Output of a DFT surrogate for known or invented materials (not simulated directly).

Q: What does ML-r2SCAN with HSE06 band edges give for F vacancy in AgMgTlF6 (space group P42nm) (in the growth that favours it most) (remark: further charges may be stable)?
A: The formation energy for EF in the middle of the band gap is 1.22 eV.